GdGa4B3PbO13 [P-3m1]
functional: ML-DD-r2SCANH with spin-orbit coupling
estimated E$_{gap}$: 6.33 eV

TiSb2 on Ge(110)
functional: ML-r²SCAN
energy per unit interface area: 0.91 J/m2